Formula & Space group & Theory & Reflectivity at the dip wavelength [%] \\
\hline
Y2ScRuSi3Ge2 & I-4m2 & ML-r²SCAN & 45.9 \\
GaCu$_2$Ni$_2$AgSbPt & No. 35 & ML-r²SCAN & 46.2 \\
ScPd$_2$Sn$_2$ & No. 59 & ML-r²SCAN & 44.5 \\
BaPdPt2Ga & I-4m2 & ML-r²SCAN & 46.0 \\